Surrogate-model predictions

Task: estimate the estimated HSE06 result for a complex of Te in place of one O atom and a Ti_Hf substitution in monoclinic HfO2.
Answer: binding energy (positive if they attract) (Te_O(+4) + Ti_Hf(0) → Te_O–Ti_Hf(+4)) 1.52 eV

Q: What does estimated HSE06 give for Sb on Si's site next to interstitial Mn in zinc-blende SiGe (an ordered alloy)?
A: The binding energy (positive if they attract) (Sb_Si(+1) + Mn_i(0) → Sb_Si–Mn_i(+1)) is 0.07 eV.

Q: What does ML-HSE06 give for the nearest-neighbour pair of B substituting for Si and one Ba atom in place of a host C atom in 4H-SiC?
A: The binding energy at E_F = the valence band's top is 2.93 eV.

Task: estimate the estimated HSE06 result for As on Te's site next to Be on Cd's site in cubic CdTe.
Answer: binding energy of the -1 complex 0 eV

Task: estimate the estimated HSE06 result for Li at a site normally held by Al directly beside the C_O substitutional defect in α-Al2O3.
Answer: pair binding energy (C_O(+6) + Li_Al(-1) → C_O–Li_Al(+5)) 4.95 eV

Q: What does surrogate HSE06 give for C on F's site next to Na on Ca's site in fluorite CaF2?
A: The energy gain upon C_F(+3) + Na_Ca(-1) → C_F–Na_Ca(+2) is 2.27 eV.

Task: estimate the surrogate HSE06 result for the Se_N substitutional defect and the Mn_Ga substitutional defect on neighbouring sites in wurtzite GaN (P63mc).
Answer: equilibrium binding energy at the valence band's top -0.41 eV

Task: estimate the ML-HSE06 result for the nearest-neighbour pair of a single Sn atom replacing In and a single Be interstitial in zinc-blende InP (F-43m).
Answer: equilibrium binding energy at the conduction band's bottom 0.3 eV

Q: What does estimated HSE06 give for a nearest-neighbor pair of a H interstitial and Cd substituting for Zr in monoclinic ZrO2?
A: The equilibrium binding energy at the conduction band's bottom is -0.15 eV.

Task: estimate the ML-estimated HSE06 result for the nearest-neighbour configuration of P occupying one La site and the O vacancy in hexagonal La2O3 (P-3m1).
Answer: reaction energy gain for P_La(0) + v_O(0) → P_La–v_O(0) 0.71 eV

Task: estimate the surrogate HSE06 result for a complex of Zn on the Si site and an extra, interstitial F atom in α-quartz SiO2.
Answer: binding energy for E_F pinned at the conduction band's bottom -1.37 eV

Task: estimate the surrogate HSE06 result for strontium on the tungsten site beside hafnium in place of one tungsten atom in 2H-WSe2.
Answer: binding energy (positive if they attract) (Hf_W(-1) + Sr_W(0) → Hf_W–Sr_W(-1)) 1 eV

Q: What does ML-estimated HSE06 give for the Cu_i defect directly beside substitutional Li on the Ge site in rutile GeO2 (P42/mnm)?
A: The neutral complex dissociation energy is 6.79 eV.

Task: estimate the ML-HSE06 result for Mg occupying one B site directly beside a single Co interstitial in BN (F-43m).
Answer: binding energy (positive if they attract) (between neutral defects) 5.58 eV

Task: estimate the ML-HSE06 result for Si replacing a Hf atom beside C in place of one Zr atom in HfZrO4 (Pc) (an ordered alloy).
Answer: stabilization energy of the pair in C_Zr(-4) + Si_Hf(-1) → C_Zr–Si_Hf(-5) 0.64 eV

Task: estimate the surrogate HSE06 result for the Ge_Ga substitutional defect next to Ti at a site normally held by Ga in zinc-blende GaAs (F-43m).
Answer: fixed-charge binding energy for Ge_Ga(+1) + Ti_Ga(0) → Ge_Ga–Ti_Ga(+1) -0.01 eV